# Output of a DFT surrogate for real and hypothetical materials

We ran ML-r2SCAN+rVV10 on trigonal GaSb5 in P3m1, #156 and found that its ε″ (interband, 0.5 eV) is 86.
When hexagonal Y3Mg3Pt2Ag in P-62m, #189 is calculated with ML-r²SCAN, the ε″ (interband, 0.5 eV) is 88.
When rhombohedral Ce3Pt8Au in R3m, #160 is calculated with ML-r²SCAN, the ε″ (interband, 0.5 eV) is 78.
When hexagonal Cu9SnSb2 in P-62m, #189 is calculated with ML-r²SCAN, the ε″ (interband, 0.5 eV) is 74.
When PtAuS4 in C2/m is calculated with ML-r2SCAN+rVV10, the ε″ (interband, 0.5 eV) is 12.6.
When monoclinic La24Sn6As6Pd5 in Pm, #6 is calculated with ML-r²SCAN, the ε″ (interband, 0.5 eV) is 48.
When orthorhombic Bi3Te4 in Pbam, #55 is calculated with ML-r2SCAN+rVV10, the ε″ (interband, 0.5 eV) is 28.9.
We ran ML-r²SCAN on rhombohedral PdAu2 in R-3m, #166 and found that its ε″ (interband, 0.5 eV) is 40.2.
We ran ML-r²SCAN on tetragonal Ni12GeSb3 in P4/mmm, #123 and found that its ε″ (interband, 0.5 eV) is 29.6.
We ran ML-r²SCAN on HfAgIn2 in P4/mmm and found that its ε″ (interband, 0.5 eV) is 22.1.
We ran ML-r²SCAN on cubic Zr4NiAs in I4132, #214 and found that its ε″ (interband, 0.5 eV) is 91.
We ran ML-r²SCAN on AgGa5Al2 in Cmcm and found that its ε″ (interband, 0.5 eV) is 210.
When orthorhombic Ti3AgN in Cmcm, #63 is calculated with ML-r²SCAN, the ε″ (interband, 0.5 eV) is 51.
When ScMn6Al6 in P-1 is calculated with ML-r²SCAN, the ε″ (interband, 0.5 eV) is 77.
When hexagonal ScLaMg14 in P-6m2, #187 is calculated with ML-r²SCAN, the ε″ (interband, 0.5 eV) is 145.
We ran ML-r²SCAN on cubic ScMgPdSn in F-43m, #216 and found that its ε″ (interband, 0.5 eV) is 15.9.
When trigonal Ca3YIr8 in P-31m, #162 is calculated with ML-r²SCAN, the ε″ (interband, 0.5 eV) is 72.
When monoclinic Co4BP3 in Pm, #6 is calculated with ML-r²SCAN, the ε″ (interband, 0.5 eV) is 16.0.
We ran ML-r²SCAN on monoclinic Zn15Ga5Mo4 in Cm, #8 and found that its ε″ (interband, 0.5 eV) is 36.0.
We ran ML-r²SCAN on tetragonal Nb4Mg3Zr in P4/mmm, #123 and found that its ε″ (interband, 0.5 eV) is 77.
We ran ML-r²SCAN on AlZrIr in Pnma and found that its ε″ (interband, 0.5 eV) is 56.
When YRhAl11 in C2/m is calculated with ML-r²SCAN, the ε″ (interband, 0.5 eV) is 151.
We ran ML-r²SCAN on tetragonal Mg13Sn4RuPt in P4/mmm, #123 and found that its ε″ (interband, 0.5 eV) is 46.
When orthorhombic Y12Sn2Te6PtSe3 in Pmmm, #47 is calculated with ML-r²SCAN, the ε″ (interband, 0.5 eV) is 36.8.